Within ML-r2SCAN, amorphous Al26.7Mg11.7Ti3.3O58.3 (remark: a learned potential made the glass) is found to have a formation energy of -3.1 eV/atom.
amorphous arsenic-selenium (29 at.% As and 71 at.% Se) was studied in ML-r²SCAN+D3 (remark: a learned potential made the glass), where its formation energy equals 0.0 eV/atom.
amorphous germanium-arsenic-antimony-sulfur (13 at.% Ge, 18 at.% As, 32 at.% Sb and 37 at.% S) was studied in ML-r²SCAN+D3 (remark: a learned potential made the glass), where its formation energy equals -0.1 eV/atom.
amorphous Al/Ta-doped SiO2 (9 cation % Al and 5 cation % Ta) was studied in ML-r2SCAN (remark: a learned potential made the glass), where its formation energy equals -2.9 eV/atom.
amorphous germanium-antimony-sulfur (18 at.% Ge, 31 at.% Sb and 51 at.% S) was studied in ML-r²SCAN+D3 (remark: a learned potential made the glass), where its formation energy equals -0.2 eV/atom.
amorphous Si18.5Al13.8Sc4O63.7 was studied in ML-r2SCAN (remark: a learned potential made the glass), where its formation energy equals -3.1 eV/atom.
Within ML-r²SCAN+D3, amorphous silicon-arsenic-tellurium-sulfur (14 at.% Si, 21 at.% As, 51 at.% Te and 14 at.% S) (remark: a learned potential made the glass) is found to have a formation energy of 0.0 eV/atom.
Within ML-r²SCAN+D3, amorphous gallium-silicon-selenium-sulfur (9 at.% Ga, 7 at.% Si, 75 at.% Se and 9 at.% S) (remark: a learned potential made the glass) is found to have a formation energy of -0.2 eV/atom.